Machine-learning estimates, not calculations

Crystal	Functional	Remark	Work of separation [J m-2]
P42/mnm SnO2(110) on P63mc AlN(10-10)	ML-estimated r2SCAN+rVV10	-	1.82
Nb(110)/corundum-type In2O3(0001) interface	ML-estimated r2SCAN+rVV10	this method failed a lab check: a work of adhesion's change between two substrates	3.47
Ir(111)/Si2N2O(010) interface	ML-estimated r2SCAN+rVV10	this method failed its lab check	2.32
cubic FeSi(100) covered by hexagonal VB2(10-12)	ML-estimated r2SCAN+rVV10	this method failed a lab check: work of separation	4.49